# ML estimates

## ordered InSb0.125P0.875 in F-43m, No. 216
ML-r2SCAN+rVV10 results
mean linear thermal expansion at 300 K: 4.7 ppm/K

## CaCo5As3 in Cmcm
ML-r2SCAN+rVV10 results
mean linear thermal expansion at 300 K: 12.1 ppm/K

## LiSc7Se6 in R-3c
ML-r2SCAN+rVV10 results
mean linear thermal expansion at 300 K: 14.1 ppm/K

## Mg5Sc4FeAg6 in Pnma, No. 62
ML-r2SCAN, quasi-harmonic to first order results
mean linear thermal expansion at 300 K by r2SCAN: 15.6 10⁻⁶/K

## Sc2V7ZnO20 in P21, No. 4
ML-r2SCAN+U results
mean linear thermal expansion at 300 K: 4.6 ppm/K

## B4Ir6O19 in I23, No. 197
ML-r2SCAN, quasi-harmonic to first order results
mean linear thermal expansion at 300 K by r2SCAN: 4.6 10⁻⁶/K

## Si5Ge5Ru6Pt6 in P-1, No. 2
ML-r2SCAN, quasi-harmonic to first order results
mean linear thermal expansion at 300 K by r2SCAN: 7.8 10⁻⁶/K

## TaSi in Cmcm, No. 63
ML-r2SCAN meta-GGA results
mean linear thermal expansion at 300 K: 7.0 ppm/K

## BaMgCoRh in Pm-3m, No. 221
ML-r2SCAN, quasi-harmonic to first order results
mean linear thermal expansion at 300 K by r2SCAN: 13.8 10⁻⁶/K

## BeSiSb2 in I-42d, No. 122
ML-r2SCAN, quasi-harmonic to first order results
mean linear thermal expansion at 300 K by r2SCAN: 5.8 10⁻⁶/K

## Nb5N4 in P1
ML-r2SCAN, quasi-harmonic to first order results
mean linear thermal expansion at 300 K by r2SCAN: 5.4 10⁻⁶/K

## BeZn3Te4 in P-43m, No. 215
ML-r2SCAN+rVV10 results
mean linear thermal expansion at 300 K: 8.5 ppm/K

## Hf2MoO7 in P21/c, No. 14
ML-r2SCAN, quasi-harmonic to first order results
mean linear thermal expansion at 300 K by r2SCAN: 5.8 10⁻⁶/K

## ordered Hg0.5Cd0.5Te in P-4m2, No. 115
ML-r2SCAN+rVV10 results
mean linear thermal expansion at 300 K: 4.2 ppm/K

## YV2Ge4N2 in P4, No. 75
ML-r2SCAN meta-GGA results
mean linear thermal expansion at 300 K: 9.6 ppm/K

## Al10Bi4Ir3O9 in P4/nmm
ML-r2SCAN+rVV10, quasi-harmonic to first order results
mean linear thermal expansion at 300 K by r2SCAN: 6.8 10⁻⁶/K

## Ni5Al4Si in P4/mmm, No. 123
ML-r2SCAN, quasi-harmonic to first order results
mean linear thermal expansion at 300 K by r2SCAN: 12.3 10⁻⁶/K

## LuAlO3 perovskite
ML-r2SCAN, quasi-harmonic to first order results
mean linear thermal expansion at 300 K by r2SCAN: 6.8 10⁻⁶/K

## Pb2HfO6 in P42/mnm, No. 136
ML-r2SCAN, quasi-harmonic to first order results
mean linear thermal expansion at 300 K by r2SCAN: 3.7 10⁻⁶/K

## Co2N in Pnma, No. 62
ML-r2SCAN, quasi-harmonic to first order results
mean linear thermal expansion at 300 K by r2SCAN: 13.2 10⁻⁶/K

## ZrAl3Zn3Cr2 in Pm-3m, No. 221
ML-r2SCAN meta-GGA results
mean linear thermal expansion at 300 K: 13.7 ppm/K

## ZrWB3 in P-1
ML-r2SCAN, quasi-harmonic to first order results
mean linear thermal expansion at 300 K by r2SCAN: 5.2 10⁻⁶/K

## La4Al5Ga5Cu6 in R3m, No. 160
ML-r2SCAN, quasi-harmonic to first order results
mean linear thermal expansion at 300 K by r2SCAN: 14.2 10⁻⁶/K

## Nb5Si3P in P63/mcm, No. 193
ML-r2SCAN, quasi-harmonic to first order results
mean linear thermal expansion at 300 K by r2SCAN: 7.0 10⁻⁶/K